Estimates for ideal, clean interfaces

With surrogate r2SCAN+rVV10, we obtain for Pnnm Pd2B(110) on Pm-3m LaPb3(110) a work of separation per unit area of 2.19 J m⁻². With surrogate r2SCAN+rVV10, we obtain for rhombohedral Ga2O3(0001)/trigonal SrGeTeO6(0001) a work of separation per unit area of 0.95 J m⁻². Calculations on P63/mmc Hf(10-10) on Pnma Sr2Ge(001) with surrogate r2SCAN+rVV10 (remark: this method failed a lab check: work of separation) yield a work of separation per unit area of 1.65 J m⁻². Calculations on hexagonal Ti2GaC(0001)/rhombohedral Bi2Se3(0001) with surrogate r2SCAN+rVV10 (remark: this method failed a lab check: work of separation) yield a work of separation per unit area of 3.15 J m⁻². With surrogate r2SCAN+rVV10, we obtain for cubic LuPd(100)/face-centered cubic Ac(111) a work of separation per unit area of 2.64 J m⁻². Calculations on P63/mmc Dy(0001) on Cmcm HfGe2(001) with surrogate r2SCAN+rVV10 yield a work of separation per unit area of 2.78 J m⁻². With surrogate r2SCAN+rVV10, we obtain for monoclinic Hf2Te(001)/tetragonal BaO2(001) (remark: this method failed a lab check: work of separation) a work of separation per unit area of 2.4 J m⁻². With surrogate r2SCAN+rVV10, we obtain for cubic BAs(110)/cubic Cs2PtCl6(110) a work of separation per unit area of 0.34 J m⁻². With surrogate r2SCAN+rVV10, we obtain for tetragonal Rb2HgO2(001)/rhombohedral NaYS2(0001) a work of separation per unit area of 0.74 J m⁻². With surrogate r2SCAN+rVV10, we obtain for B1 HoAs(100)/tetragonal Bi2OS2(001) (remark: this method failed a lab check: work of separation) a work of separation per unit area of 1.03 J m⁻². Calculations on R-3m Ba3As2O8(0001) on P63/mmc K3P(10-10) with surrogate r2SCAN+rVV10 yield a work of separation per unit area of 0.83 J m⁻². Calculations on Pm-3n Nb3Pt(110) on Pm-3n Mo3Ge(110) with surrogate r2SCAN+rVV10 yield a work of separation per unit area of 6.3 J m⁻². Calculations on the Li2O(110) (antifluorite type)/Zr(0001) interface with surrogate r2SCAN+rVV10 (remark: this method failed a lab check: a work of adhesion's change between two substrates) yield an interface separation energy of 1.74 J m⁻². With surrogate r2SCAN+rVV10, we obtain for cubic Nb3Pt(111)/trigonal SrMg2As2(0001) (remark: this method failed a lab check: work of separation) a work of separation per unit area of 2.53 J m⁻². With surrogate r2SCAN+rVV10, we obtain for cubic RhSi(100)/cubic K2PdCl6(100) (remark: this method failed a lab check: work of separation) a work of separation per unit area of 0.96 J m⁻². With surrogate r2SCAN+rVV10, we obtain for orthorhombic FeAl3Si2(110)/γ-KNO3(11-20) (remark: this method failed a lab check: work of separation) a work of separation per unit area of 0.73 J m⁻².